Surrogate-model predictions

Calculations on a C_i interstitial next to interstitial oxygen in C (space group Fd-3m) with estimated HSE06 (remark: shallow levels aren't counted) yield a transition level above valence band (0/-1) of 3.89 eV.
Calculations on interstitial Ni beside a Be interstitial in monoclinic HfO2 (space group P21/c) with ML-HSE06 (remark: shallow levels aren't counted) yield a +4/+3 level relative to the VBM of 1.86 eV.
Calculations on the Cd_Zn-V_Zn complex in zinc-blende ZnSe with ML-estimated HSE06 (remark: shallow levels aren't counted) yield a transition level above valence band (-1/-2) of 0.77 eV.
Calculations on the Y_Si-V_O pair in quartz (SiO2) (space group P3221) with surrogate HSE06 (remark: shallow levels aren't counted) yield a transition level above valence band (+1/-1) of 4.46 eV.
With surrogate HSE06, we obtain for nitrogen at a carbon site paired with a S_Si substitution in 3C-SiC (remark: shallow levels aren't counted) a transition level for +1/0 relative to the VBM of 2.14 eV.
With ML-HSE06, we obtain for B occupying one Sc site and the Mn interstitial on neighbouring sites in C-type Sc2O3 (remark: shallow levels aren't counted) a (-2/-3) level measured from the valence band maximum of 5.65 eV.
With ML-predicted HSE06, we obtain for a nearest-neighbor pair of an O vacancy and Si in place of one Be atom in wurtzite BeO (space group P63mc) (remark: shallow levels aren't counted) a transition level above valence band (+1/0) of 6.18 eV.
With ML-HSE06, we obtain for the Be_Mo-Ge_Mo pair in 2H-MoS2 (space group P63/mmc) (remark: shallow levels aren't counted) a (-2/-3) level measured from the valence band maximum of 1.21 eV.
Calculations on the Sb_Si-Fe_i pair in diamond cubic Si (space group Fd-3m) with surrogate HSE06 (remark: shallow levels aren't counted) yield a +2/+1 ionization level above the VBM of 0.34 eV.
With ML-predicted HSE06, we obtain for one Cd atom in place of a host Ga atom adjacent to a single Zr atom replacing Ga in wurtzite GaN (remark: shallow levels aren't counted) a location of ε(+1/0) above the valence band edge of 0.07 eV.
Calculations on Te on the Ge sublattice paired with substitutional Pd on the Ge site at nearest-neighbour distance in diamond-cubic Ge (space group Fd-3m) with surrogate HSE06 (remark: shallow levels aren't counted) yield a ε(+1/0) − E_V of 0.17 eV.
With surrogate HSE06, we obtain for the first-neighbour pair formed by substitutional In on the La site and a single Mg atom replacing La in hexagonal La2O3 (space group P-3m1) (remark: shallow levels aren't counted) a E(-1/-3) − E_VBM of 4.74 eV.
With surrogate HSE06, we obtain for substitutional Te on the O site next to the Zn-on-Ga substitution in crystalline InGaZnO4, with Ga and Zn ordered in rows (remark: shallow levels aren't counted) a position of the +3/+1 level above the VBM of 1 eV.
With ML-estimated HSE06, we obtain for N on O's site next to interstitial Cu in HfZrO4 (space group Pc) (an ordered alloy) (remark: shallow levels aren't counted) a E(+3/+2) − E_VBM of 1.48 eV.
Calculations on the nearest-neighbour pair of interstitial F and Ba occupying one Zr site in monoclinic ZrO2 (space group P21/c) with estimated HSE06 (remark: shallow levels aren't counted) yield a 0/-1 charge-state transition energy above the VBM of 0.97 eV.
With estimated HSE06, we obtain for the nearest-neighbour configuration of an extra Na atom between lattice sites and Mo at a site normally held by Ga in β-Ga2O3 (space group C2/m) (remark: shallow levels aren't counted) a (+2/+1) level measured from the valence band maximum of 2.72 eV.
Calculations on the Li interstitial as a nearest neighbour of the P-on-O substitution in rutile TiO2 with ML-predicted HSE06 (remark: shallow levels aren't counted) yield a (+6/0) level measured from the valence band maximum of 2.06 eV.
With surrogate HSE06, we obtain for a single Co interstitial and substitutional Mg on the Al site side by side in rhombohedral LaAlO3 (space group R-3c) (remark: shallow levels aren't counted) a transition level above valence band (0/-1) of 4.51 eV.
With ML-estimated HSE06, we obtain for the Zr-on-Ge substitution directly beside Zn occupying one Ge site in rutile GeO2 (remark: shallow levels aren't counted) a +1/0 level, VBM-referenced of 0.18 eV.
With surrogate HSE06, we obtain for the nearest-neighbour configuration of Li substituting for Mg and Re at a site normally held by Mg in rock-salt MgO (remark: shallow levels aren't counted) a transition level above valence band (0/-1) of 5.29 eV.
Calculations on the Ta_Zn substitutional defect paired with Li at an interstitial site at nearest-neighbour distance in wurtzite ZnO with ML-HSE06 (remark: shallow levels aren't counted) yield a ε(+4/+3) − E_V of 1.39 eV.
With estimated HSE06, we obtain for substitutional selenium on the arsenic sublattice next to a vacant gallium site in zinc-blende GaAs (remark: shallow levels aren't counted) a transition level above valence band (-1/-2) of 0.45 eV.
With ML-estimated HSE06, we obtain for a complex of B in place of one Al atom and Sr in place of one Al atom in wurtzite AlN (remark: shallow levels aren't counted) a transition level for 0/-1 relative to the VBM of 1.63 eV.
With estimated HSE06, we obtain for the Fe_Cd-K_Cd complex in zinc-blende CdTe (remark: shallow levels aren't counted) a thermodynamic +1/0 level above the valence band of 0 eV.
With ML-HSE06, we obtain for C on the Al sublattice and a single Al interstitial on neighbouring sites in α-Al2O3 (remark: shallow levels aren't counted) a ε(0/-1) − E_V of 5.93 eV.
With ML-estimated HSE06, we obtain for the first-neighbour pair formed by Na on the Si sublattice and one Cr atom in an interstitial position in β-Si3N4 (remark: shallow levels aren't counted) a ε(+2/+1) above the valence band maximum of 0.71 eV.
Calculations on a vacancy on the O sublattice and a single S atom replacing O side by side in zircon-type HfSiO4 with surrogate HSE06 (remark: shallow levels aren't counted) yield a transition level above valence band (+2/0) of 3.65 eV.
Calculations on a complex of interstitial C and a single Si vacancy at nearest-neighbour separation in zinc-blende SiGe (space group F-43m) (an ordered alloy) with ML-predicted HSE06 (remark: shallow levels aren't counted) yield a ε(+1/0) − E_V of 0.12 eV.
With estimated HSE06, we obtain for a Ta_W substitution beside a Se_W substitution in 2H-WSe2 (remark: shallow levels aren't counted) a 0/-1 thermodynamic level (from VBM) of 0.12 eV.
Calculations on Al on In's site next to interstitial P in zinc-blende InP (space group F-43m) with ML-predicted HSE06 (remark: shallow levels aren't counted) yield a transition level above valence band (+3/+1) of 0.22 eV.